1. amorphous In26Se74: ML-r2SCAN+rVV10 (remark: a learned potential made the glass) Young's modulus 24.4 GPa
2. amorphous Ga64H36 at 1.766 g/cm³: ML-r2SCAN+rVV10 (remark: a learned potential made the glass) Young's modulus 56 GPa
3. P46Fe42B12 glass: ML-r²SCAN (remark: a learned potential made the glass; the modulus is about 15% above a fully relaxed glass's) Young's modulus 149 GPa
4. amorphous Lu48Ba44Si8 oxide: ML-r2SCAN+rVV10 (remark: a learned potential made the glass) Young's modulus 62 GPa
5. Si0.79Zr0.21O0.878N0.748 glass: ML-r2SCAN+rVV10 (remark: a learned potential made the glass) Young's modulus 141 GPa
6. amorphous Ca84Ni16 oxide: ML-r2SCAN+rVV10 (remark: a learned potential made the glass) Young's modulus 71 GPa
7. Al23Te3Se70S4 glass: ML-r2SCAN+rVV10 (remark: a learned potential made the glass) Young's modulus 20.3 GPa
8. 37.1Nb2O5-60.1SiO2-2.8Al2O3 glass (mol%): ML-r2SCAN+rVV10 (remark: a learned potential made the glass) Young's modulus 60 GPa